ML estimates for known or invented materials (not simulated directly).

ML-r²SCAN run on RhGe2 (space group Fm-3m), neutral Ge vacancy (V_Ge), Ge-rich finished: variation of the total magnetic moment = 0.00 Bohr magnetons
ML-r²SCAN run on Sc2MnCuC (space group P4/mmm), neutral C vacancy (V_C), C-rich finished: variation of the total magnetic moment = 0.67 Bohr magnetons
ML-r²SCAN run on Fe3In2Ge (space group P63/mmc), neutral In vacancy (V_In), In-rich finished: variation of the total magnetic moment = 0.31 Bohr magnetons
ML-r²SCAN run on Sc3AuAl3Ge2 (space group P-62m), neutral Al vacancy (V_Al), Al-rich finished: variation of the total magnetic moment = 0.00 Bohr magnetons
ML-r²SCAN run on MgZrN2 (space group P3m1), neutral Mg vacancy (V_Mg), Mg-rich finished: variation of the total magnetic moment = 0.61 Bohr magnetons
ML-r²SCAN run on YOF (space group P21/c), neutral F vacancy, F-rich finished: variation of the total magnetic moment = 1.00 Bohr magnetons
ML-r²SCAN run on SrPtO3 (space group Pnma), neutral O vacancy, O-rich finished: variation of the total magnetic moment = 0.01 Bohr magnetons
ML-r²SCAN run on Ag2RuF6 (space group P42/mnm), neutral F vacancy (V_F), F-rich finished: variation of the total magnetic moment = 0.83 Bohr magnetons
ML-r²SCAN run on diplatinum silicide (space group Pnma), neutral Si vacancy (V_Si), Si-rich finished: variation of the total magnetic moment = 0.01 Bohr magnetons
ML-r²SCAN run on In8CoPdPt6N (space group P4bm), neutral Co vacancy (V_Co), Co-rich finished: variation of the total magnetic moment = 1.24 Bohr magnetons
ML-r²SCAN run on CaGa12O19 (space group C2/c), neutral O vacancy (V_O), O-rich finished: variation of the total magnetic moment = 0.00 Bohr magnetons
ML-r²SCAN run on Rb2Au3Pb (space group Pmma), neutral Rb vacancy (V_Rb), Rb-rich finished: variation of the total magnetic moment = 0.00 Bohr magnetons
ML-r²SCAN run on thallium(I) orthoborate (space group P63/m), neutral O vacancy (V_O), O-rich finished: variation of the total magnetic moment = 0.00 Bohr magnetons
ML-r²SCAN run on IrGe (space group Pnma), neutral Ir vacancy, Ir-rich finished: variation of the total magnetic moment = 0.00 Bohr magnetons
ML-r²SCAN run on Fe4GeO8 (space group C2/m), neutral Fe vacancy, Fe-rich finished: variation of the total magnetic moment = 2.93 Bohr magnetons
ML-r²SCAN run on YTiAl (space group Pnma), neutral Ti vacancy (V_Ti), Ti-rich finished: variation of the total magnetic moment = 1.96 Bohr magnetons
ML-r²SCAN run on ruthenium diarsenide (space group I4/mcm), neutral As vacancy (V_As), As-rich finished: variation of the total magnetic moment = -0.01 Bohr magnetons
ML-r²SCAN run on CrCoGe (space group Pnma), neutral Co vacancy, Co-rich finished: variation of the total magnetic moment = 0.87 Bohr magnetons
ML-r²SCAN run on BaTiGe3O9 (space group P-6c2), neutral O vacancy, O-rich finished: variation of the total magnetic moment = 0.00 Bohr magnetons
ML-r²SCAN run on B2 TaW, neutral Ta vacancy (V_Ta), Ta-rich finished: variation of the total magnetic moment = -0.01 Bohr magnetons
ML-r²SCAN run on Co2MnSi (space group Fm-3m), neutral Co vacancy (V_Co), Co-rich finished: variation of the total magnetic moment = -2.84 Bohr magnetons
ML-r²SCAN run on lanthanum heptatantalate (space group P-6c2), neutral O vacancy (V_O), O-rich finished: variation of the total magnetic moment = 0.00 Bohr magnetons
ML-r²SCAN+U run on Ba2CrSbO6 (space group C2/m), neutral Ba vacancy (V_Ba), Ba-rich finished: variation of the total magnetic moment = 0.84 Bohr magnetons
ML-r²SCAN run on CaAl2C2 (space group Cmce), neutral C vacancy (V_C), C-rich finished: variation of the total magnetic moment = 0.00 Bohr magnetons